# Surrogate-model predictions for materials that may not exist (not first-principles results)

Crystal, Space group, System, Functional, Remark, Result
BaZn12, I4/mmm, -, ML-DFT (r2SCAN), -, reflectance (450 nm) 77.7 %
Li5Ga2RhPb2F18, P-1, -, ML-DFT (r2SCAN), -, gap slope with pressure 14 meV/GPa
Y2Ir3ZnGe4, P-4m2, -, ML-DFT (r2SCAN), -, cohesive energy with spin-orbit coupling 5.11 eV/atom
Li3UF6, P4/nmm, -, ML-r2SCAN+U, -, elastic constant (C13) 45 GPa
CsDyMo2O8, P2/c, at 300 K, ML-DFT (r2SCAN), -, lattice thermal conductivity 1.10 W/(m K)
uranium diarsenide, P6/mmm, -, ML-DFT (r2SCAN), -, interband ε2 (3 eV) 15.7
CaIrSi2, Cmcm, -, ML-DFT (r2SCAN), -, lowest plasma frequency 3.41 eV
Ag2CoBr4, I-42m, -, ML-r2SCAN+U+rVV10 shifted to the HSE06 gap, -, onset of direct absorption at 1 per μm 3.39 eV
Mn2AlZn15Co12GeRh4, Amm2, -, ML-DFT (r2SCAN), -, resistivity times mean free path along worst axis 25.6 ×10⁻¹⁶ Ω m²
Pm-3m CsCl(100) on Pm-3m BaSnO3(100), -, -, ML-r2SCAN+rVV10, -, interface dipole -0.21 eV
Rb2Mn2PdCl8, C2/m, -, ML-r2SCAN+rVV10 and r2SCAN, -, highest polar longitudinal frequency 334 cm-1
IrSn4, I41/a, -, ML-DFT (r2SCAN), -, absorption of a small sphere in water (400 to 700 nm) 9.6 μm²/μm³
LaNiSe, P-6m2, -, ML-r2SCAN+rVV10, -, reflectance (650 nm) 41.3 %
Cs2Sc6N2O7, C2/m, -, ML-r2SCAN+rVV10, -, universal anisotropy index 1.59
ZrNi2Ga3, P6/mmm, -, ML-DFT (r2SCAN), "probably metallic, and in good metals electrons carry most of the heat", minimum lattice thermal conductivity 1.15 W/(m K)
SrPt10Sn, R-3m, -, ML-DFT (r2SCAN), -, sunlight absorbed by an opaque piece 33.0 %